Compound & Space group & Functional & Remark & Top optical phonon [cm-1] \\
\hline
Ta2InO6 & Cmmm, no. 65 & ML-r2SCAN & without LO-TO splitting & 834 \\
HfBa4Se6 & R-3c, no. 167 & ML-r²SCAN+rVV10 & without LO-TO splitting & 193 \\
In6Ga4Te25 & P4/m & ML-r2SCAN & without LO-TO splitting & 218 \\
K3SbTeSe4S5 & Ima2 & ML-r²SCAN+rVV10 & without LO-TO splitting & 389 \\
CaSr26O27 & Fm-3m, no. 225 & ML-r²SCAN+U & without LO-TO splitting & 457 \\
MnAg2TeO6 & P-31c, no. 163 & ML-r²SCAN+U & without LO-TO splitting & 668 \\
Mg2PRhPbO8 & P1, no. 1 & ML-r²SCANh & without LO-TO splitting & 959 \\
K3GdI6 & P-6m2 & ML-r²SCAN+rVV10 & without LO-TO splitting & 151 \\
Hf2Se & C2/m, no. 12 & ML-r²SCAN+rVV10 & without LO-TO splitting & 205 \\
Ga4Al2BSe6S4 & P-1, no. 2 & ML-r2SCAN & without LO-TO splitting & 676 \\
Sc4Sr3S9 & R3, no. 146 & ML-r2SCAN & without LO-TO splitting & 370 \\
TlPO4 & P3_121, no. 152 & ML-r2SCAN & without LO-TO splitting & 1116 \\
KN3 & R-3m & ML-r2SCAN & without LO-TO splitting & 2158 \\
Al2BeO4 & Pnma, no. 62 & ML-r2SCAN & without LO-TO splitting & 985 \\
Ga2La4O9 cuspidine & - & ML-HSE06 & without LO-TO splitting & 767 \\
Co2GeF8 & P-1, no. 2 & ML-r²SCAN+U & without LO-TO splitting & 652 \\